Output of a DFT surrogate for real and hypothetical materials.

[ML-r²SCAN with HSE06 band edges] ScCu on Si(001) (remark: this method failed a lab check): n-type Schottky barrier = 0.08 eV
[ML-r²SCAN with HSE06 band edges] La3In on Ge(001) (remark: this method failed a lab check): n-type Schottky barrier = 0.24 eV
[ML-r²SCAN with HSE06 band edges] Y5Sn3/H-terminated diamond(110) (remark: this method failed a lab check): n-type Schottky barrier = 4.29 eV
[ML-r²SCAN with HSE06 band edges] PtSn4/Si(001) (remark: this method failed a lab check): n-type Schottky barrier = 0.63 eV
[ML-r²SCAN with HSE06 band edges] VIr/O-terminated diamond(111) (remark: this method failed a lab check): n-type Schottky barrier = 3.44 eV
[ML-r²SCAN with HSE06 band edges] Ta3Sb/GaAs(110) (remark: this method failed a lab check): n-type Schottky barrier = 0.62 eV
[ML-r²SCAN with HSE06 band edges] Nb3Au/InGaP2(001) (remark: this method failed a lab check): n-type Schottky barrier = 0.78 eV
[ML-r²SCAN with HSE06 band edges] LaCu2/β-Ga2O3(001) (remark: this method failed a lab check): n-type Schottky barrier = -0.05 eV